Approximate values from a learned model for real and hypothetical materials (not first-principles results)

ML-r2SCAN run on tetragonal Eu1 Ir2 Si2 [I4/mmm, No. 139] finished: shear elastic modulus = 103 GPa
ML-r2SCAN+rVV10 with HSE06 band edges run on Al2O3(100) [C2/m]/SrAl4O7(100) [C2/c] finished: VBM of Al2O3 relative to SrAl4O7 = -0.21 eV
ML-r2SCAN and r2SCAN+rVV10 run on tetragonal Hg1 Lu2 S4 [I-4, No. 82] finished: static dielectric constant ε_0 = 17.9
ML-HSE06 run on X1 phase Y2SiO5, substitutional zirconium on the yttrium site (remark: further charges may be stable) finished: (+/0) charge transition level above the VBM = 5.29 eV
ML-r2SCAN+rVV10 run on monoclinic Al1 C1 In1 O1 [C2/c, No. 15] finished: B_0 = 141 GPa
ML-r2SCAN run on triclinic Na2 O10 Sc2 Ti3 [P-1, No. 2] finished: m_h* = 4.9 m₀
ML-r2SCAN+rVV10 run on Na4CuAgAs2 [C2/m], neutral Ag vacancy, Ag-rich finished: energy of formation = 1.17 eV
ML-r2SCAN run on trigonal C1 Dy4 Os1 Sb2 (10-11) surface [P-3m1, No. 164] finished: E_vac − E_F = 3.52 eV